Ni(111)/1L ZrSe₂ by ML-r²SCAN+rVV10 with HSE06 band edges (remark: this method failed a lab check) -> φBn 0.30 eV
Ni2 P3 Ti4 [No. 38] by ML-r²SCAN+rVV10 -> estimated VBM–CBM gap 0.00 eV